compound  space group  case  functional  remark  result
B3 Ba2 Ca10 Mg11 Pt4  #119  -  ML-DFT-r2SCAN  -  bulk modulus B 33.4 GPa
Au1 Ho1 Te2  #156  -  ML-r²SCAN+rVV10, quasi-harmonic to first order  -  r2SCAN-calculated average linear thermal expansivity at T = 300 K 9.4 ppm/°C
B2 F1 K1 Mg1 O6 Zn2  #163  (11-24) surface, from the bulk band edges  ML-DFT-HSE06  -  E_vac − E_VBM 7.33 eV
Cmcm YSi(001) contact on Pnma NdRhO₃(001)  -  -  ML-r²SCAN+rVV10 with HSE06 band edges  this method failed a lab check; 4f levels left out  φBn 0.85 eV
Pd2 Y1  #191  (11-22) surface  ML-DFT-r2SCAN  -  surface energy γ 1.23 J m-2
Bi1 Ca1 F5  #15  -  ML-DFT-HSE06  -  high-frequency dielectric constant 2.42
crystalline Cr₃Al on an a-HfSiO₄ substrate  -  -  ML-DFT-r2SCAN  a learned potential made the glass; this method failed a lab check  effective work function 4.23 eV
As2 Ca1 S6 Si1  #148  -  ML-DFT-r2SCAN  -  average electron effective mass 0.97 mₑ
Ga3 Sc4  #191  -  ML-DFT-r2SCAN  -  plasma energy 3.60 eV
Ba1 O8 Si3  #12  -  ML-r²SCAN+U  without LO-TO splitting  highest optical phonon frequency at Γ 1194 1/cm
AlTc on an a-HfO₂ substrate  -  -  ML-DFT-r2SCAN  a learned potential made the glass  work of adhesion Wad for rigid separation 2.31 J m-2
CaRhGe2  Cmcm  -  ML-DFT-r2SCAN  -  modulus of elasticity in shear 34.5 GPa
Zn₀.₆₇Ti₀.₃₃O₁.₃₃ glass  -  -  ML-DFT-r2SCAN  a learned potential made the glass  static dielectric constant ε0 18.6
H4 S2 Zr5  #139  -  ML-DFT-r2SCAN  -  bulk modulus B 129 GPa
Ba0.5Sr0.5Hf0.25Ge0.75O3/La0.5Y0.5Sc0.75In0.25O3 on Ba0.5Sr0.5TiO3(001)  -  -  an ML model of a dielectric-dependent hybrid+SOC  this method failed a lab check  Ev(first layer) - Ev(second layer) -0.07 eV
Bi2 O1 Se2  #129  substitutional magnesium on the bismuth site (MgBi)  an ML model of the study of a defect (r²SCAN+rVV10, against HSE06's band edges)  further charges may be stable  formation energy of the defect with the Fermi level at mid-gap, under growth conditions that favour it 1.10 eV